Q: What does ML-r2SCAN+rVV10 give for MnCPH3O3 (2L) (remark: this method failed a lab check)?
A: The work of separation is 0.256 J/m².

Q: What does ML-r2SCAN+rVV10 give for V2ISe6 (2L) (remark: this method failed a lab check)?
A: The work of separation is 0.319 J/m².